Machine-learning estimates for materials that may not exist

ML-r²SCAN run on Y₅P₃(111) slab in No. 12 finished: work function = 2.89 eV
ML-r²SCAN run on Zr₂P₂SO₇ in No. 12 finished: mean electron mass = 1.94 electron masses
ML-r²SCAN run on Zr₆Al₇ZnGa₁₅Si₁₄ in No. 12 finished: bulk modulus = 100 GPa
ML-r²SCAN+rVV10 with HSE06 band edges run on film of PtSb(101̄1) (P6₃/mmc) on ZnSe(100) (F4̄3m) (remark: this method failed a lab check) finished: electron barrier = 1.27 eV
ML-r²SCANh run on KVO₃ in No. 148 (remark: without LO-TO splitting) finished: top optical phonon = 847 cm⁻¹
ML-r²SCAN run on interface between YIr and In₂AsP(110) finished: interface energy = -0.46 J/m²
ML-r²SCAN run on Y₂Ni₃ZnGa₄ in No. 115 finished: plasma frequency = 4.98 eV
an ML model of the study of adsorption in HSE06 (starting from r²SCAN's structures) run on Zn₃SrAl₈O₁₆(0001) slab in No. 162 finished: adsorption energy of H by HSE06 = 0.84 eV
ML-r²SCAN run on interface between TiGe₂ and β-Ga₂O₃(2̄01) finished: interface energy = -1.31 J/m²
ML-r²SCAN run on AgPt₂(100) slab in No. 227 finished: work function = 5.05 eV
ML-r²SCAN run on La₂Mn₆Ga₄Fe₃Cu₅ in No. 157 finished: shear modulus = 43.5 GPa
ML-r²SCAN+rVV10 run on Y₂Ga(102) slab in No. 62 finished: surface energy = 1.32 J/m²